trigonal NiPdIn$_{3}$ (space group P3m1, #156), (0001) slab
functional: an ML model of the study of adsorption in HSE06 (starting from r²SCAN+rVV10's structures)
ΔE_S* (HSE06): -0.74 eV

Fe3Ge (space group P21/m), (001) surface
functional: ML-r²SCAN
E$_{ad}$ of O using r²SCAN: -0.19 eV

trigonal SiSn$_{3}$P$_{2}$Pt$_{16}$ (space group P$\bar{3}$m1, #164), (10$\bar{1}$2) slab
functional: ML-RPBE
RPBE-calculated hydrogen adsorption energy ΔE_H*: -0.50 eV

rhombohedral FeAg (space group R$\bar{3}$m, #166), (01$\bar{1}$8) slab
functional: an ML model of the study of adsorption in HSE06 (starting from r²SCAN's structures)
ΔE_N* (HSE06): -0.17 eV

Ru4C (space group P63/mmc), (10-10) surface
functional: an ML model of the study of adsorption in HSE06 (starting from r²SCAN+rVV10's structures)
ΔE_S* (HSE06): -2.66 eV

tetragonal CaY$_{3}$Co$_{4}$C$_{4}$ (space group P$\bar{4}$2m, #111), (110) slab
functional: ML-r²SCAN
r²SCAN adsorption energy of OH: -2.31 eV

K3Sc2US6(10-1) (space group C2/m)
functional: an ML model of the study of adsorption in HSE06 (starting from r²SCAN+rVV10's structures)
ΔE_S* (HSE06): -0.75 eV

CoRhSb (space group P21/c), (010) surface
functional: ML-RPBE
RPBE-calculated hydrogen adsorption energy ΔE_H*: -0.34 eV

hexagonal K$_{3}$Co$_{3}$PbWS$_{5}$ (space group P$\bar{6}$m2, #187), (10$\bar{1}$1) slab
functional: ML-RPBE
RPBE-calculated hydrogen adsorption energy ΔE_H*: -0.20 eV

tetragonal TePt$_{2}$B$_{2}$ (space group I4/mmm, #139), (001) slab
functional: ML-RPBE
RPBE-calculated carbon adsorption energy ΔE_C*: 3.99 eV

face-centered cubic Nb, (110) slab
functional: ML-RPBE
RPBE-calculated hydrogen adsorption energy ΔE_H*: -0.77 eV

orthorhombic Pd$_{6}$SnSb$_{11}$ (space group Pmm2, #25), (110) slab
functional: ML-RPBE
RPBE-calculated adsorption energy E$_{ads}$ for COOH: -0.02 eV

monoclinic Mg$_{4}$In$_{2}$AsPO$_{12}$ (space group P2$_{1}$/m, #11), (100) slab
functional: an ML model of the study of adsorption in HSE06 (starting from r²SCAN's structures)
HSE06 adsorption energy of OH: 1.62 eV

orthorhombic La$_{3}$Ge$_{4}$ (space group Cmcm, #63), (010) slab
functional: ML-RPBE
RPBE-calculated hydrogen adsorption energy ΔE_H*: -0.13 eV

tetragonal La$_{2}$Ir$_{4}$GaSi$_{3}$ (space group P$\bar{4}$m2, #115), (103) slab
functional: ML-r²SCAN
E$_{ad}$ of H using r²SCAN: -0.77 eV

monoclinic Sr$_{6}$BiSb$_{2}$P (space group P2$_{1}$/c, #14), (010) slab
functional: ML-RPBE
RPBE-calculated hydrogen adsorption energy ΔE_H*: -0.04 eV

BaSbSe2F (space group P-1), (001) surface
functional: ML-RPBE
RPBE-calculated hydrogen adsorption energy ΔE_H*: 0.96 eV

Ag2CdSnSeS3 (space group Cm), (001) surface
functional: an ML model of the study of adsorption in HSE06+D4 (starting from r²SCAN+rVV10's structures)
adsorption energy of hydrogen from HSE06 with the D4 dispersion correction: 1.07 eV

rhombohedral ZnAl$_{4}$As$_{4}$Se (space group R3m, #160), (11$\bar{2}$0) slab
functional: ML-r²SCAN
E$_{ad}$ of O using r²SCAN: 0.00 eV

orthorhombic Mg$_{2}$PdB$_{6}$ (space group Pbam, #55), (001) slab
functional: an ML model of the study of adsorption in HSE06+D4 (starting from r²SCAN+rVV10's structures)
adsorption energy of oxygen from HSE06 with the D4 dispersion correction: -1.26 eV

cubic NiClTe (space group P2$_{1}$3, #198), (210) slab
functional: ML-RPBE
RPBE-calculated nitrogen adsorption energy ΔE_N*: 2.02 eV

orthorhombic In$_{2}$AuTc$_{3}$ (space group Immm, #71), (132) slab
functional: ML-r²SCAN
E$_{ad}$ of H using r²SCAN: -0.60 eV

trigonal SrMg$_{2}$InSn$_{2}$ (space group P$\bar{3}$m1, #164), (10$\bar{1}$0) slab
functional: ML-RPBE
RPBE-calculated adsorption energy E$_{ads}$ for OH: -1.26 eV

hexagonal LiYSi (space group P$\bar{6}$2m, #189), (21$\bar{3}$0) slab
functional: ML-RPBE
RPBE-calculated nitrogen adsorption energy ΔE_N*: -1.19 eV

hexagonal GaSi (space group P$\bar{6}$m2, #187), (0001) slab
functional: ML-r²SCAN
E$_{ad}$ of O using r²SCAN: -0.61 eV

cubic Sc$_{3}$Zr$_{3}$Ru$_{8}$Te$_{2}$ (space group Pm$\bar{3}$m, #221), (110) slab
functional: ML-RPBE
RPBE-calculated nitrogen adsorption energy ΔE_N*: -1.38 eV

Mn2Pd5Ra (space group Cmmm), (111) surface
functional: ML-RPBE
RPBE-calculated hydrogen adsorption energy ΔE_H*: -0.41 eV

tetragonal NbMo$_{4}$Si$_{3}$ (space group I4/mcm, #140), (110) slab
functional: ML-RPBE
RPBE-calculated nitrogen adsorption energy ΔE_N*: -0.98 eV

orthorhombic YCu$_{2}$Si (space group Pnma, #62), (101) slab
functional: an ML model of the study of adsorption in HSE06+D4 (starting from r²SCAN's structures)
adsorption energy of hydrogen from HSE06 with the D4 dispersion correction: -0.82 eV

HfZrAgN (space group I4/mmm), (001) surface
functional: ML-r²SCAN
E$_{ad}$ of N using r²SCAN: -0.47 eV

LiRu4Au4 (space group I4/mmm), (411) surface
functional: ML-r²SCAN
r²SCAN adsorption energy of OH: -0.43 eV

cubic ordered AlSb$_{0.75}$P$_{0.25}$ (space group P$\bar{4}$3m, #215), (100) slab
functional: ML-RPBE
RPBE-calculated adsorption energy E$_{ads}$ for OH: -0.92 eV